Please note that all values here are machine-learned estimates of the indicated method's results, not actual calculations or measurements. Some random noise has been added.

For an overlayer of Sn(100) on CeO$_{2}$(111) with carbon at an areal density of 5.2 nm^-2 at the buried interface (remark: not checked against measurements), the surrogate r2SCAN relaxed interfacial work of separation is 0.3 J m⁻².
We report the surrogate HSE06 neutral-interstitial binding energy for the complex formed when the oxygen interstitial joins a single InV defect in diamond cubic elemental silicon (Fd-3m, No. 227) as about 2.2 eV.
With surrogate HSE06, the E_bind (neutral pair from neutral constituents, energy cost of separating the pair) for Re incorporated on the B sublattice next to Zn at an interstitial site in hexagonal BN is 3.52 eV.
The surrogate r²SCAN+rVV10 relaxed interfacial work of separation for In(101) on SrO(001) with titanium at a coverage of 3/4 ML trapped beneath the film (remark: this method failed a lab check: a work of adhesion's change between two substrates) is about 1.63 J m⁻².
In the surrogate HSE06 description of a beryllium-for-boron substitution neighboring a manganese-for-boron substitution in hexagonal BN, the pair binding energy (neutral pair from neutral constituents, isolated defects minus complex) is about 1.6 eV.
The surrogate r²SCAN+rVV10 result for the relaxed adhesion energy (work per area to split the interface, minimized over which surface keeps the impurity) of Ru(0001)/Sr-terminated SrSnO$_{3}$(010) with 6.1 atoms/nm² of sulfur between film and substrate (remark: this method failed a lab check: a work of adhesion's change between two substrates) is 0.39 J m⁻².
Surrogate HSE06 binding energy Eb (neutral pair from neutral constituents, > 0 is attractive) for C on Ga's site next to interstitial Zn in zinc-blende GaAs (F-43m): about 1.4 eV.
For reference, the surrogate HSE06 association energy (neutral defects, isolated defects minus complex) for the cobalt interstitial adjacent to oxygen-site nitrogen in monoclinic ZrO<sub>2</sub> (P2<sub>1</sub>/c, no. 14) is 3.9 eV.
Next is an interface between Lu and Si(001) containing interstitial hafnium (remark: an idealized interface), where surrogate r2SCAN puts the segregation energy (minimum dopant energy over interface sites minus its energy within the semiconductor) at -3.2 eV.
Surrogate r²SCAN+rVV10 relaxed adhesion energy (work per area to split the interface, minimized over which surface keeps the impurity) for the Au(001)/Hf-terminated SrHfO$_{3}$(101) stack with fluorine at a dose of 6.0e14 cm^-2 between the layers (remark: this method failed a lab check: a work of adhesion's change between two substrates): 1.90 J m⁻².
The E_b (energy cost of separating the pair) for neutral defects that surrogate HSE06 assigns to a complex of a Br atom occupying a Ge lattice site and a Ca atom occupying a Si lattice site in zinc-blende SiGe (ordered alloy structure) is 3.75 eV.
Q: What is the surrogate HSE06 neutral-interstitial binding energy for the Au_i defect added to a monovacancy with one C substituted in its first shell in diamond-cubic Ge (Fd-3m)? A: about 4.7 eV.
The segregation energy (final minus initial energy as the dopant leaves the semiconductor interior for the best interface site) for the Yb/Ge(110) interface with arsenic substituting for Ge (remark: an idealized interface), according to surrogate r2SCAN, is -1.3 eV.
Method: surrogate r2SCAN; property: segregation energy; structure: tungsten at an interstitial site at the boundary between Si(110) and a film of V (remark: an idealized interface); value: about -3.40 eV.
The surrogate HSE06 result for the binding energy of the added interstitial of an extra cobalt atom between lattice sites held at the dopant-decorated vacancy Al4V in diamond cubic Si (Fd-3m) (remark: all defects neutral) is 2.15 eV.
For the Co-Zr pair (Co_i–Zr_i) in Ge (germanium), the complex binding energy (positive if bound) for neutral pair from neutral constituents at the surrogate HSE06 level of theory is 1.65 eV.
